Learned estimates of DFT results for real and hypothetical materials

Calculations on the InGaN2 (110) [wurtzite (10-10)]/AgYTe2 (100) heterojunction with ML-r²SCAN+rVV10 with HSE06 band edges yield a valence offset (film less substrate) of -1.36 eV.
Calculations on the CaO2 (001)/YPO4 (110) heterojunction with ML-r²SCAN+rVV10 with HSE06 band edges yield a valence offset (film less substrate) of 1.74 eV.
Calculations on the MgSiN2 (120)/SrO2 (001) heterojunction with ML-r²SCAN+rVV10 with HSE06 band edges yield a valence offset (film less substrate) of 1.02 eV.
With ML-r²SCAN+rVV10 with HSE06 band edges, we obtain for the CaMoO4 (001)/ScVO4 (110) heterojunction, lattice match 2 a valence offset (film less substrate) of -0.23 eV.
Calculations on the MgF2 (110)/SrSe (100) heterojunction with ML-r²SCAN+rVV10 with HSE06 band edges yield a valence offset (film less substrate) of -5.79 eV.
Calculations on the CaMoO4 (112)/BiI3 (0001) heterojunction with ML-r²SCAN+rVV10 with HSE06 band edges yield a valence offset (film less substrate) of -1.71 eV.
Calculations on I-4 BAsO4(100) on P42/mnm SnO2(100) with ML-r²SCAN+rVV10 with HSE06 band edges yield a valence offset (film less substrate) of -0.92 eV.
With ML-r²SCAN+rVV10 with HSE06 band edges, we obtain for the SiGe (110)/Lu2Sn2S7 (110) [Fd-3m] heterojunction, lattice match 2 a valence offset (film less substrate) of 1.27 eV.
With ML-r²SCAN+rVV10 with HSE06 band edges, we obtain for the MoSe2 (0001)/monoclinic BiVO4 (110) heterojunction a valence offset (film less substrate) of 1.17 eV.
Calculations on the Bi2Te3 (0001)/InGaSb2 (100) [zincblende (110)] heterojunction with ML-r²SCAN+rVV10 with HSE06 band edges yield a valence offset (film less substrate) of -0.91 eV.
Calculations on the cubic CdS (110)/UO2F2 (0001) heterojunction with ML-r²SCAN+rVV10 with HSE06 band edges yield a valence offset (film less substrate) of 2.76 eV.
With ML-r²SCAN+rVV10 with HSE06 band edges, we obtain for the Ca2Ge (011)/ZnTe (110) heterojunction a valence offset (film less substrate) of 1.04 eV.
With ML-r²SCAN+rVV10 with HSE06 band edges, we obtain for C2/m Zn2V2O7(110) on I-42d AgInTe2(001) a valence offset (film less substrate) of -2.80 eV.
Calculations on the FeP2 (101)/Si3Ge (210) [diamond structure (310)] heterojunction with ML-r²SCAN+rVV10 with HSE06 band edges yield a valence offset (film less substrate) of -0.60 eV.
With ML-r²SCAN+rVV10 with HSE06 band edges, we obtain for the SrGd2O4 (001)/KH (100) heterojunction (remark: 4f levels left out) a valence offset (film less substrate) of -0.53 eV.
With ML-r²SCAN+rVV10 with HSE06 band edges, we obtain for the SrSiO3 (100)/Ca3V2O8 (100) heterojunction, lattice match 2 a valence offset (film less substrate) of -0.44 eV.
With ML-r²SCAN+rVV10 with HSE06 band edges, we obtain for the Sr2ZnN2 (110)/KF (100) heterojunction a valence offset (film less substrate) of 5.75 eV.
Calculations on F-43m TiCoSb(100) on P-3m1 CaMg2As2(10-11) with ML-r²SCAN+rVV10 with HSE06 band edges yield a valence offset (film less substrate) of 0.23 eV.
With ML-r²SCAN+rVV10 with HSE06 band edges, we obtain for the HfS2 (0001)/SrCaSi (100) heterojunction a valence offset (film less substrate) of -1.33 eV.
With ML-r²SCAN+rVV10 with HSE06 band edges, we obtain for the Nb2O5 (100)/hexagonal MoTe2 (0001) heterojunction a valence offset (film less substrate) of -3.27 eV.
With ML-r²SCAN+rVV10 with HSE06 band edges, we obtain for the hexagonal BN (0001)/LiO (11-20) heterojunction a valence offset (film less substrate) of -0.10 eV.
With ML-r²SCAN+rVV10 with HSE06 band edges, we obtain for I4/mcm TlInTe2(110) on C2/c GdNbO4(010) (remark: 4f levels left out) a valence offset (film less substrate) of 3.71 eV.
With ML-r²SCAN+rVV10 with HSE06 band edges, we obtain for the Ba2HfS4 (110)/GaF3 (0001) heterojunction a valence offset (film less substrate) of 4.88 eV.
Calculations on the Rb2Te (111)/AgCoO2 (10-10) heterojunction with ML-r²SCAN+rVV10 with HSE06 band edges yield a valence offset (film less substrate) of 1.19 eV.